crystal  space group  theory  remark  highest-frequency Γ mode without LO–TO splitting [cm^-1]
Ba₃TaAs₃O  Pnma  ML-r²SCAN+rVV10  without LO-TO splitting  678
SnPt₅Sb  P3m1  ML-DFT (r2SCAN)  without LO-TO splitting  209
Sr₃Ta₃AgF₂₄  I-4  ML-DFT (r2SCAN)  without LO-TO splitting  698
LaTaO4  P2/c  ML-r²SCANh  without LO-TO splitting  815
Ag₂PS₃  P-3m1  ML-r²SCAN+rVV10  without LO-TO splitting  567
RbMg₈ZnPO₁₂  P2₁/m  ML-DFT (r2SCAN)  without LO-TO splitting  857
MgRh₂O₄  Pnma  ML-hybrid DFT (HSE06)  without LO-TO splitting  702
K₂Rb₂PbO₄  P1  ML-hybrid DFT (HSE06)  without LO-TO splitting  578
Ca₂YScO₆  R3  ML-DFT (r2SCAN)  without LO-TO splitting  677
Cs₉Sc₄Mo₂I₃O₁₅  P6₃/mmc  ML-hybrid DFT (HSE06)  without LO-TO splitting  900
SrTiV₂O₈  C2/c  ML-r²SCAN+U  without LO-TO splitting  987
WOF4  I4  ML-DFT (r2SCAN)  without LO-TO splitting  991